ML estimates for known or invented materials

crystal; theory; areal energy density of the interface [J m⁻²]
LaSi2 on top of ZnS(001); ML-r²SCAN; -0.80
ScRe2 on AlGaAs2(001); ML-r²SCAN; 0.36
Nb3Pb on top of Ge(001); ML-r²SCAN; 0.45
CrB on top of Cd2SeTe(001); ML-r²SCAN; 2.18
TiCu2Al on top of CdZnTe2(001); ML-r²SCAN; 0.87
Ni3Sn4 on top of AlGaN2(0001); ML-r²SCAN; 1.58
TiPt8 on top of CdSe(000-1); ML-r²SCAN; 0.82
HfZn2 on top of Si(110), with La segregated at the interface; ML-r²SCAN; 0.15
CuS2 on top of AlGaN2(0001); ML-r²SCAN; 0.75
CoSn2 on top of ZnS(001); ML-r²SCAN; 0.69
TaNi2Ga on top of AlN(10-10); ML-r²SCAN; 2.13
Pt2Ge on GaN(10-10); ML-r²SCAN; 1.15
ErS on top of AlGaAs2(110); ML-r²SCAN; 0.34
VCoSi on top of InP(110); ML-r²SCAN; 1.56
YZn on top of β-Ga2O3(100); ML-r²SCAN; -4.57
PdSi on top of O-terminated diamond(111); ML-r²SCAN; -4.21
YRh2 on diamond(111); ML-r²SCAN; 3.47
Pt7Cu on top of InGaP2(001); ML-r²SCAN; -0.58
ReSi on top of AlGaAs2(001); ML-r²SCAN; 1.71
Sc5Si3 on top of diamond(001); ML-r²SCAN; 3.29
PtGe2 on top of GaN(0001); ML-r²SCAN; 1.37
PtSn on top of CdS(0001); ML-r²SCAN; 0.87
Zr2Rh on top of Si(110), with As segregated at the interface; ML-r²SCAN; -0.45
Ti3Pt on top of α-Ga2O3(0001); ML-r²SCAN; -3.87